Within ML-r2SCAN+rVV10, triclinic GeSbS2F (space group P-1) is found to have an energy separation between the two highest valence bands of 0.348 eV.

monoclinic Ca2BIrO6 (space group P2_1/c) was studied in ML-DFT (r2SCAN), where its K equals 163 GPa.